Estimated by a model fitted to DFT

Task: estimate the estimated HSE06 result for Mg substituting for Zr with Be on the Zr sublattice as its nearest neighbour in monoclinic ZrO2 (space group P21/c).
Answer: binding energy (positive if they attract) (Be_Zr(-1) + Mg_Zr(0) → Be_Zr–Mg_Zr(-1)) 1.37 eV

Task: estimate the ML-predicted HSE06 result for a nearest-neighbor pair of a N atom at an interstitial site and La replacing a Hf atom in Hf0.5Zr0.5O2 in hafnia's polar orthorhombic form, with Hf and Zr in alternate (001) planes.
Answer: energy gain upon La_Hf(-1) + N_i(+1) → La_Hf–N_i(0) 0.54 eV

Task: estimate the ML-HSE06 result for a Ba_Hf substitution paired with interstitial Be in m-HfO2.
Answer: binding energy (attraction positive) for Ba_Hf(-2) + Be_i(0) → Ba_Hf–Be_i(-2) 0.5 eV

Q: What does estimated HSE06 give for Ag on In's site next to a vacancy of O in bixbyite In2O3 (space group Ia-3)?
A: The fixed-charge binding energy (q = +2) is 0.82 eV.

Task: estimate the surrogate HSE06 result for a nearest-neighbor pair of Fe replacing an Al atom and F at an O site in α-Al2O3.
Answer: energy gain upon F_O(-1) + Fe_Al(-2) → F_O–Fe_Al(-3) 1.35 eV

Task: estimate the ML-estimated HSE06 result for Mg at a Si site beside Cu replacing a Si atom in quartz (SiO2) (space group P3221).
Answer: binding energy evaluated at the conduction band's bottom -3.03 eV

Task: estimate the ML-predicted HSE06 result for the nearest-neighbour pair of the N vacancy and a single Cl interstitial in wurtzite GaN.
Answer: energy lowering upon pairing, v_N(+1) + Cl_i(0) → v_N–Cl_i(+1) 1.77 eV

Q: What does ML-HSE06 give for interstitial Ni beside Al replacing a Ge atom in Ge-I?
A: The binding energy (positive if they attract) (Al_Ge(-1) + Ni_i(0) + h⁺ → Al_Ge–Ni_i(0)) is 0.46 eV.

Task: estimate the ML-HSE06 result for a nearest-neighbor pair of a H_i interstitial and strontium substituting for germanium in hexagonal GeO2.
Answer: binding energy when E_F lies at the host's own trapped hole's level 0.1 eV

Q: What does ML-HSE06 give for a single Cu interstitial and the Se-on-Si substitution on neighbouring sites in diamond cubic Si?
A: The binding energy (attraction positive) for Se_Si(0) + Cu_i(+1) → Se_Si–Cu_i(+1) is 0.64 eV.

Q: What does estimated HSE06 give for As on C's site next to Cl on C's site in 3C-SiC?
A: The binding energy with the Fermi level at mid-gap is -1.14 eV.